A fitted model's guesses for known or invented materials (not calculations)

[ML-DFT-r2SCAN] Na3SrGd5O10 (P2_1, #4): formation energy per atom = -3.14 eV atom⁻¹